Approximate values: calculated results with some random noise added.

Approximate r2SCAN+rVV10 puts the interface separation energy for a film of Fe2P-type Pd2Si(10-10) on tetragonal Y2Ge2O7(100) (remark: this method failed a lab check: work of separation) at 1.6 J m⁻².
Next is Y(0001) on Ti-ended Ti5Si3(10−11) (Mn5Si3 structure), where approximate r2SCAN+rVV10 puts the work of interfacial separation per unit area at about 2.8 J m⁻².
For the work of interfacial separation per unit area of Ti(0001) on SrHfO3(001) (orthorhombic perovskite structure) (remark: this method failed a lab check: a work of adhesion's change between two substrates), approximate r2SCAN+rVV10 yields about 2.3 J m⁻².
For a film of cubic VN(100) on cubic LaMg2(100), we find the approximate r2SCAN+rVV10 interface separation energy to be 2.25 J m⁻².
Turning to a film of In(101) on Al2O3(11−20) (corundum structure) (remark: this method failed a lab check: a work of adhesion's change between two substrates), the approximate r2SCAN+rVV10 work of interfacial separation per unit area amounts to about 0.58 J m⁻².
Density functional theory with approximate r2SCAN+rVV10 puts the interface separation energy for a film of rhombohedral Bi2Se3(0001) on cubic ZnSe(111)A at about 0.0 J m⁻².
Approximate r2SCAN+rVV10 predicts the interface separation energy for a film of cubic In2O3(100) on tetragonal AgYTe2(001) to be 1.53 J m⁻².
Density functional theory with approximate r2SCAN+rVV10 puts the interface separation energy for a film of B3 BeTe(100) on tetragonal MgF2(100) at about 0.53 J m⁻².
Checked the approximate r2SCAN+rVV10 interface separation energy for Fm-3m ErSb(100) on Pca21 HfO2(100) (remark: this method failed a lab check: work of separation) and got 1.28 J m⁻².
The approximate r2SCAN+rVV10 result for the interface separation energy of a film of hexagonal PtSb(10-10) on α-Li2O(111) (remark: this method failed a lab check: work of separation) is 0.95 J m⁻².
The approximate r2SCAN+rVV10 functional places the work of interfacial separation per unit area for a film of Co(0001) on CaTiO3(100) (orthorhombic perovskite structure) (remark: this method failed a lab check: a work of adhesion's change between two substrates) at about 0.9 J m⁻².
For a film of rhombohedral Ni3Se2(01-12) on monoclinic ZrS3(001) (remark: this method failed a lab check: work of separation), we find the approximate r2SCAN+rVV10 interface separation energy to be 0.04 J m⁻².
Note that the approximate r2SCAN+rVV10 interface separation energy for C2/m CuAl(10-1) on Cmcm Ta3N5(001) (remark: this method failed a lab check: work of separation) is about 2.5 J m⁻².
The value we adopt for the approximate r2SCAN+rVV10 work of interfacial separation per unit area of a film of CuAu(101) on BaO-terminated BaSnO3(001) (cubic perovskite structure) (remark: this method failed a lab check: a work of adhesion's change between two substrates) is about 0.5 J m⁻².
The approximate r2SCAN+rVV10 result for the work of interfacial separation per unit area of a film of Ni(111) on Li3PO4(010) (lithiophosphate structure) (remark: this method failed a lab check: a work of adhesion's change between two substrates) is 1.01 J m⁻².
For reference, the approximate r2SCAN+rVV10 interface separation energy for Fm-3m Co(100) on Pnma Cr3C2(001) is 5.39 J m⁻².
The approximate r2SCAN+rVV10 prediction for the work of interfacial separation per unit area of a film of Mg(0001) on TiAl-terminated Ti3AlN(111) (antiperovskite structure) is 2.14 J m⁻².
Going by approximate r2SCAN+rVV10, the interface separation energy for a film of hexagonal Zn(0001) on cubic ScNiBi(110) (remark: this method failed a lab check: work of separation) should be about 1.77 J m⁻².
